1. Ni$_{5}$Pt$_{7}$ (space group C2/m, no. 12): ML-r2SCAN formation energy per atom -0.1 eV/atom
2. amorphous 68.1Ta$_{2}$O$_{5}$–23.5ZrO$_{2}$–8.4SrO (mol%): ML-r²SCAN+rVV10 (remark: a learned potential made the glass) mass density ρ$_{m}$ 7.2 g/cm^3
3. SbTl on amorphous HfSiO4: ML-r2SCAN (remark: a learned potential made the glass; this method failed a lab check) effective work function (EWF) 4.2 eV
4. Ti$_{8}$O$_{9}$ (space group C2/m, no. 12): ML-r2SCAN predicted E$_{g}$ 0.0 eV
5. Rb$_{2}$PbO$_{3}$ (space group P6$_{3}$/mcm, no. 193): ML-HSE06 high-frequency dielectric constant ε$_{∞}$ 3.8
6. amorphous 63.2ZrO$_{2}$–33.2HfO$_{2}$–3.6Na$_{2}$O (mol%): ML-r2SCAN (remark: a learned potential made the glass) static relative permittivity 22
7. Ti3Cu4 on AlN(000-1): ML-r²SCAN with HSE06 band edges (remark: this method failed a lab check) Schottky barrier Φ$_{n}$ 1.7 eV
8. Zn$_{3}$TeS$_{2}$ (space group Cc, no. 9), Al$_\text{Zn}$ defect: ML-r²SCAN with HSE06 band edges (remark: further charges may be stable) ε(+/0) − E$_{v}$ 2.6 eV
9. YIn3 on InGaP2(001): ML-r2SCAN interfacial energy 0.1 J m-2
10. CuAu(101) deposited on Hf-ended SrHfO$_{3}$(010): ML-r²SCAN+rVV10 (remark: this method failed a lab check) interfacial cleavage energy 1.1 J m-2
11. amorphous 97.4SiO$_{2}$–2.6Y$_{2}$O$_{3}$ (mol%): ML-r²SCAN+rVV10 (remark: a learned potential made the glass) Young's modulus (Y) 68 GPa
12. B1 LiF(100) grown on rhombohedral RbHoO$_{2}$(10-14), lattice match 2: ML-r²SCAN+rVV10 with HSE06 band edges (remark: 4f levels left out) valence band offset ΔE$_{v}$ (positive if lower in the substrate) -4.0 eV
13. BaGeHf$_{2}$O$_{7}$(100) surface (space group P2$_{1}$/c, no. 14), from the bulk band edges: ML-HSE06 ionisation energy 6.9 eV
14. LiMg$_{2}$InPo$_{4}$ (space group I-42m, no. 121), Nb$_\text{Po}$ defect: ML-r²SCAN+rVV10 with HSE06 band edges (remark: further charges may be stable) ε(+/0) − E$_{v}$ 0.6 eV
15. NaBa$_{3}$Ga$_{8}$C$_{12}$ (space group P-4m2, no. 115): ML-r2SCAN predicted E$_{g}$ 0.0 eV
16. junction between La$_{0.5}$Bi$_{0.5}$Sc$_{0.5}$Y$_{0.5}$O$_{3}$ and LaScO$_{3}$ grown on KTaO$_{3}$(001): an ML model of a dielectric-dependent hybrid with spin–orbit coupling (remark: this method failed a lab check) conduction band offset ΔE$_{c}$ (positive if lower in the first layer) 1.4 eV